# Surrogate-model predictions for materials that may not exist (not simulated directly)

Compound & Space group & Method & Predicted band gap [eV] \\
\hline
Te9H9ClN2O2 & P-1 & ML-DFT-HSE06 & 0.99 \\
tetragonal GaN5O14 & No. 82 & ML-DD-RSH-CAM with spin-orbit coupling & 8.31 \\
monoclinic SnGaInCdN4 & No. 7 & an ML model of an optimally tuned hybrid & 1.28 \\
triclinic Hf3CoS6 & No. 2 & ML-DFT-HSE06 & 0.05 \\
TlBiSe2 & P21/m & ML-DFT-HSE06 & 0.94 \\
trigonal BaGaP2O8 & No. 164 & ML-DFT-HSE06 & 0.00 \\
hexagonal NbHfS & No. 185 & ML-DFT-HSE06 & 0.00 \\
tetragonal WAg2SeCl12 & No. 81 & ML-DFT-HSE06 & 1.90 \\
monoclinic SrSb2F12 & No. 5 & ML-DFT-HSE06 & 7.36 \\
Fr2ZrBr6 & Fm-3m & ML-DFT-HSE06 & 3.95 \\
Co(ClO4)3 & P63/m & ML-DFT-HSE06 & 2.18 \\
tetragonal WCs2NIBr4 & No. 107 & ML-DFT-HSE06 & 1.91 \\
tetragonal ScFr2F5 & No. 123 & ML-DFT-HSE06 & 7.84 \\
monoclinic C15H10O6Zn & No. 13 & ML-DFT-HSE06 & 3.57 \\
tetragonal Li4NaCsSe2S & No. 129 & ML-HSEsol & 3.53 \\
rhombohedral Zn7Al14Te28As4S4 & No. 146 & ML-G0W0 with spin-orbit coupling & 1.70 \\
triclinic C9H3ClOSi2 & No. 2 & ML-DFT-HSE06 & 2.78 \\
K2ScRuO3N & P21/m & ML-DFT-HSE06 & 1.77 \\
trigonal Cu3P & No. 164 & ML-DFT-HSE06 & 0.00 \\
monoclinic PdAg2Rb2Cl6 & No. 12 & ML-DFT-HSE06 & 2.80 \\
tetragonal ordered Rb0.75Li0.25Br & No. 129 & ML-DFT-HSE06 & 5.30 \\
monoclinic Pb7MnZr7BaO24 & No. 4 & ML-DD-RSH-CAM with spin-orbit coupling & 3.97 \\
triclinic Al2MgGeAs4 & No. 1 & ML-G0W0 with spin-orbit coupling & 1.95 \\
Hf2ZrSb & Cmcm & ML-DFT-HSE06 & 0.00 \\
Na5Si3N3 & P-62m & ML-DFT-HSE06 & 0.00 \\
monoclinic USc3Y9Te18S3 & No. 6 & ML-DD-r²SCANH with spin-orbit coupling & 0.84 \\
monoclinic V2IrS4 & No. 12 & ML-DFT-HSE06 & 0.46 \\
cubic Mg4Ag3KI12 & No. 204 & ML-DFT-HSE06 & 3.25 \\
MgGa2O4 & Fd-3m & ML-GW (G0W0@r²SCAN) & 6.07 \\
Sr2CuGaO3S & P-1 & ML-DD-r²SCANH with spin-orbit coupling & 3.26 \\
KSH & P21/m & ML-GW (G0W0@r²SCAN) & 6.06 \\
monoclinic CdBaS2 & No. 15 & ML-DFT-HSE06 & 3.12 \\